Estimated by a model fitted to DFT

CuAu-I ordered InGaAs2 in P-4m2, vacancy of As next to interstitial N, an ordered alloy by ML-predicted HSE → E_b for (V_{As}–N_{i})[+] formed from V_{As}[+] + N_{i}[0] (isolated defects minus complex) 1.59 eV
diamond cubic Si, Zn_{Si}–Cl_{i} by surrogate HSE → E_b for neutral pair from neutral constituents (isolated defects minus complex) 2.12 eV
3C-SiC in F-43m, Te on C's site next to interstitial H by estimated HSE → E_b for (Te_{C}–H_{i})[3+] formed from Te_{C}[2+] + H_{i}[+] (isolated defects minus complex) -0.7 eV
zinc-blende BN, Sb_{B}–C_{i} by ML-HSE → E_b for neutral pair from neutral constituents (isolated defects minus complex) 3.46 eV
diamond-cubic Ge in #227, H_{Ge}–Zn_{Ge} by ML-HSE → E_b for neutral pair from neutral constituents (isolated defects minus complex) -0.3 eV
alpha-SnO in #129, P_{O}–Sc_{Sn} by ML-HSE → E_b for Fermi energy at the valence band edge (isolated defects minus complex) 0.54 eV
zinc-blende SiGe, In_{Si}–N_{Si}, ordered arrangement of the alloy atoms by ML-estimated HSE → E_b for Fermi energy at mid-gap (isolated defects minus complex) 0.48 eV
monoclinic ZrO2, Cl_{O}–K_{i} by ML-HSE → E_b for (Cl_{O}–K_{i})[2+] formed from Cl_{O}[+] + K_{i}[+] (isolated defects minus complex) 0.01 eV